According to ML-HSE06, the H(i) defect in WO(P2O7) in #12 (remark: further charges may be stable) has a transition level above valence band (+1/0) of 2.64 eV.
According to ML-HSE06, the C(O) defect in rhombohedral DyOF (remark: further charges may be stable; 4f levels left out) has a transition level above valence band (+1/0) of 3.42 eV.
According to ML-r2SCAN+rVV10 with HSE06 band edges, the Sn(Bi) defect in Bi2S3 in #62 (remark: further charges may be stable) has a transition level above valence band (+1/0) of 0.93 eV.
At the ML-HSE06 level, the C(O) defect in CaCu2O4 in #88 (remark: further charges may be stable) shows a transition level above valence band (+1/0) of 1.55 eV.
At the ML-r2SCAN with HSE06 band edges level, the V(Sn) defect in BaCu2SnSe4 in #152 (remark: further charges may be stable) shows a transition level above valence band (+1/0) of 0.42 eV.
According to ML-DD-RSH-CAM, V on Ta's site in Ba4Ta2O9 in P63/m (remark: further charges may be stable) has a transition level above valence band (+1/0) of 1.77 eV.
According to ML-HSE06, F on Se's site in CsTeSe3 in P21/c (remark: further charges may be stable) has a transition level above valence band (+1/0) of 0.28 eV.
At the ML-HSE06 level, the Se(i) defect in ZnCdSe2 in #47 (remark: further charges may be stable) shows a transition level above valence band (+1/0) of 0.22 eV.
At the ML-r2SCAN with HSE06 band edges level, the La(Sr) defect in SrHfS3 in #62 (remark: further charges may be stable) shows a transition level above valence band (+1/0) of 2.28 eV.
According to ML-HSE06, the N(S) defect in Sr3B2S6 in #15 (remark: further charges may be stable) has a transition level above valence band (+1/0) of 0.89 eV.
According to ML-r2SCAN with HSE06 band edges, the Cl(O) defect in Mg2SiO4 in #122 (remark: further charges may be stable) has a transition level above valence band (+1/0) of 5.48 eV.
According to ML-HSE06, the Cl(O) defect in ZnInScO4 in #160 (remark: further charges may be stable) has a transition level above valence band (+1/0) of 3.64 eV.